These calculated values have been blurred a little, so none is exact

{"compound": "monoclinic HfO2", "system": "Ca_Hf-C_O pair", "method": "approximate HSE06 hybrid DFT", "remark": "the host may rearrange around C_O–Ca_Hf(+4)", "transition level above valence band (+4/+2) [eV]": 2.38}
{"compound": "monoclinic ZrO2", "space_group": "P21/c", "system": "Sr_Zr-Nb_Zr pair", "method": "approximate HSE06 hybrid DFT", "remark": "the host may rearrange around Nb_Zr–Sr_Zr(+2); a lower state of Nb_Zr–Sr_Zr(+2) may be missing; the host may rearrange around Nb_Zr–Sr_Zr(+1)", "transition level above valence band (+2/+1) [eV]": 0.4}
{"compound": "c-In2O3", "system": "W_In-C_O pair", "method": "approximate HSE06 hybrid DFT", "remark": "the host may rearrange around C_O–W_In(+8); C_O–W_In(+8) may not be converged; C_O–W_In(+7) has rearranged away from the named sites; the host may rearrange around C_O–W_In(+7); C_O–W_In(+7) may not be converged; a level of C_O–W_In may be missing", "transition level above valence band (+8/+7) [eV]": 0.49}
{"compound": "hafnium zirconium oxide HfZrO4", "space_group": "Pc", "system": "V_Hf-F_O pair, an ordered alloy", "method": "approximate HSE06 hybrid DFT", "remark": "F_O–v_Hf(+1) can rearrange into a lower defect; the host may rearrange around F_O–v_Hf(+1); the host may rearrange around F_O–v_Hf(0); F_O–v_Hf can rearrange into a lower defect", "transition level above valence band (+1/0) [eV]": 1.18}
{"compound": "alpha-quartz SiO2", "system": "F_i-Mg_Si pair", "method": "approximate HSE06 hybrid DFT", "remark": "Mg_Si–F_i(+2) can rearrange into a lower defect; the host may rearrange around Mg_Si–F_i(+2); Mg_Si–F_i(+1) can rearrange into a lower defect; the host may rearrange around Mg_Si–F_i(+1); Mg_Si–F_i can rearrange into a lower defect", "transition level above valence band (+2/+1) [eV]": 0.6}
{"compound": "alpha-Al2O3", "space_group": "R-3c", "system": "F on O's site next to Hf on Al's site", "method": "approximate HSE06 hybrid DFT", "transition level above valence band (+2/+1) [eV]": 6.34}